Estimates for ideal, clean interfaces

| formula | functional | remark | work of separation [J/m²] |
|---|---|---|---|
| orthorhombic Ba3P4(010)/rhombohedral CaSnF6(01-12) stack | surrogate r2SCAN+rVV10 | - | 0.85 |
| δ-Ni2Si(101)/orthorhombic Pd2B(110) stack | surrogate r2SCAN+rVV10 | - | 3.08 |
| fcc Cu(100)/c-BN(100) stack | surrogate r2SCAN+rVV10 | this method failed a lab check: work of separation | 2.39 |
| orthorhombic Ni2Ge(001)/kesterite Cu2ZnSnS4(001) stack | surrogate r2SCAN+rVV10 | this method failed a lab check: work of separation | 2.09 |
| rhombohedral Sb2Te3(0001)/rhombohedral CdCN2(01-12) stack | surrogate r2SCAN+rVV10 | - | 0.37 |
| cubic HfN(100)/β-Mn-type Mo3Al2C(100) stack | surrogate r2SCAN+rVV10 | - | 3.53 |
| P63/mmc Ru(0001) on Pm-3n V3Si(100) | surrogate r2SCAN+rVV10 | - | 5.4 |
| monoclinic MgWO4(110)/tetragonal RuIn3(101) stack | surrogate r2SCAN+rVV10 | - | 0.95 |
| F-43m AlAs(110) on R-3m RbHoSe2(10-11) | surrogate r2SCAN+rVV10 | - | 0.43 |
| P4/mmm TiAl(110) on F-43m ScAuSn(100) | surrogate r2SCAN+rVV10 | this method failed a lab check: work of separation | 2.45 |
| F-43m InP(111)B on P-3m1 La2O2S(0001) | surrogate r2SCAN+rVV10 | - | 0.74 |
| orthorhombic Y3GaO6(110)/trigonal AlPO4(10-10) stack | surrogate r2SCAN+rVV10 | - | 1.49 |
| hexagonal Pr(0001)/TiSi2(010) (Fddd) stack | surrogate r2SCAN+rVV10 | - | 2.69 |
| rhombohedral Bi(01-12)/cubic LaS(100) stack | surrogate r2SCAN+rVV10 | - | 1.21 |
| orthorhombic Pt2Ge3(001)/trigonal ZrTe2(0001) stack | surrogate r2SCAN+rVV10 | - | 0.6 |
| cubic TmAu(111)/cubic ScS(100) stack | surrogate r2SCAN+rVV10 | - | 1.33 |
| body-centered tetragonal In(101)/tetragonal BaSrTi2O6(100) [perovskite (110)] stack | surrogate r2SCAN+rVV10 | this method failed a lab check: work of separation | 0.76 |
| monoclinic Ni3Sn4(001)/orthorhombic Ni2Ge(001) stack | surrogate r2SCAN+rVV10 | - | 2.87 |
| Sn(100)/anti-anatase-type Mo2N(001) | surrogate r2SCAN+rVV10 | this method has passed no lab check, and failed one on pairs that react | 2.12 |
| orthorhombic SrHfO3(010)/tetragonal ZnGa2Te4(100) stack | surrogate r2SCAN+rVV10 | - | 0.45 |
| L12 CuAu3(100)/CsCl-type LiTl(100) stack | surrogate r2SCAN+rVV10 | - | 2.07 |
| orthorhombic PtGeSe(010)/rhombohedral CuRhO2(01-12) stack | surrogate r2SCAN+rVV10 | - | 1.28 |
| cubic NiAl(110)/α-Po(100) stack | surrogate r2SCAN+rVV10 | - | 1.06 |
| tetragonal W2B(211)/tetragonal PrSF(001) stack | surrogate r2SCAN+rVV10 | this method failed a lab check: work of separation | 1.91 |
| tetragonal Sn(100)/cubic Ag2O(110) stack | surrogate r2SCAN+rVV10 | this method failed a lab check: work of separation | 1.82 |
| Pb(001)/fluorite-type CoSi2(110) | surrogate r2SCAN+rVV10 | this method has passed no lab check, and failed one on pairs that react | 1.46 |
| Sc(0001)/TaN(11−20) (ε-TaN type) | surrogate r2SCAN+rVV10 | this method has passed no lab check, and failed one on pairs that react | 3.94 |
| Pt3Sn(111)/rutile-type ZnF2(100) | surrogate r2SCAN+rVV10 | this method has passed no lab check, and failed one on pairs that react | 0.51 |
| tetragonal CrO2(110)/TiO2(100) (P42/mnm) stack | surrogate r2SCAN+rVV10 | this method failed a lab check: work of separation | 0.66 |
| cubic NiAl(110)/cubic antiperovskite Ca3PN(110) stack | surrogate r2SCAN+rVV10 | this method failed a lab check: work of separation | 1.02 |
| orthorhombic SrNbO3(101)/cubic RbF(100) stack | surrogate r2SCAN+rVV10 | this method failed a lab check: work of separation | 1.61 |
| orthorhombic Ag3PS4(100)/orthorhombic Ba2ZnAs2(010) stack | surrogate r2SCAN+rVV10 | - | 1.04 |